Surrogate-model predictions

monoclinic ZrO2 in P21/c, Ba_Zr-F_O complex
functional: ML-estimated HSE06
remark: shallow levels aren't counted
ε(+2/+1) above the valence band maximum: 0.51 eV

zinc-blende GaAs in F-43m, Sn occupying one Ga site as a nearest neighbour of Se at a site normally held by As
functional: surrogate HSE06
remark: shallow levels aren't counted
+2/0 level relative to the VBM: 1.03 eV